| compound | symmetry | system | theory | remark | result |
|---|---|---|---|---|---|
| VFeBiSe5 | Cmcm | (010) facet | ML-DFT-r2SCAN | - | vacuum work function 5.24 eV |
| MoWO4 | I41/a | 300 K | ML-DFT-r2SCAN | - | lattice thermal conductivity κ_pure of isotopically pure material 18.6 W/m-K |
| P-3m1 Ag2BaS2(0001) on P-31m InSiTe3(0001) | - | - | ML-r²SCAN+rVV10 with HSE06 band edges | - | valence band offset ΔEv (positive if lower in InSiTe3) 0.19 eV |
| Sc | Pm-3n | dilute solid solution of chromium | ML-DFT-r2SCAN | - | heat of solution ΔH_sol from the pure element 0.54 eV |
| NiTi | Pm-3m | point defect v_Ti×, Ti-rich growth conditions | ML-DFT-r2SCAN | - | E_f 1.58 eV |
| Na4Zr2TiO4(CeO3)4 | C2/c | - | ML-DFT-r2SCAN | - | formation enthalpy -3.26 eV atom⁻¹ |
| V3Sn on Ge(001) | - | - | ML-DFT-r2SCAN | - | interfacial energy per unit area (γ_int) 0.71 J m⁻² |
| C | P63/mmc | dilute point defect F_C | ML-r²SCAN+rVV10 | - | heat of solution ΔH_sol from the pure element 4.60 eV |
| KSb5O12 | R3m | - | ML-DFT-r2SCAN | - | hole mass 5.2 m0 |
| Cu3GeBi2 | Cmc21 | - | ML-DFT-r2SCAN | - | plasma energy 4.62 eV |
| Nb4N5/ZnO(0001) Schottky contact | - | - | ML-r²SCAN with HSE06 band edges | this method failed a lab check | electron injection barrier -0.40 eV |
| Mg3HgS4 | Pmn21 | point defect Ni_Mg | ML-r²SCAN with HSE06 band edges | further charges may be stable | (0/-) CTL above the VBM 2.74 eV |
| Sc2O3 | Pbcn | O migration by the vacancy mechanism, charge: -2, path: the easiest | ML-HSE06 on a learned potential's paths | - | migration energy barrier 0.79 eV |
| CsYMo2O8 | P2/c | - | ML-DFT-r2SCAN | - | shear modulus G 17.5 GPa |
| CaSnAs2 | I4/mcm | - | ML-r²SCAN+rVV10 | - | formation enthalpy -0.64 eV atom⁻¹ |
| Be4B6O12Se | I-43m | - | ML-DFT-r2SCAN | - | ion-clamped dielectric constant (r²SCAN) 3.13 |